These calculated values have been blurred a little, so none is exact.

Approximate r2SCAN (VASP, relaxed) energy of segregation from the bulk for an amorphous Ti$_{0.33}$(Si,Ge)0.67 contact to Si$_{0.5}$Ge$_{0.5}$ with As replacing Ge at film site 5 (neighbors: 3 Ti + 2 Si, sample 3): about -1.49 eV.
Within the approximate HSE approximation, the transition level ε(-1/0) measured from the VBM for the (B$_\text{Si}$–Ti$_\text{Si}$) defect complex in β-trisilicon tetranitride (P6$_3$/m, hexagonal) takes the value 0.54 eV.
This section concerns substitutional Sn on Ge or Si sites at the Si$_{0.5}$Ge$_{0.5}$/Ge(001) interface (0.78×10¹⁴ cm⁻²) (remark: the alloy is an ordered stand-in), whose change in the band offsets of Si$_{0.5}$Ge$_{0.5}$ relative to Ge in approximate r²SCAN is 0.01 eV.
Modelling Pd with Tl in solid solution (400 K) with approximate r²SCAN, one finds that the solute segregation energy at the strongest trapping site is about -0.49 eV.
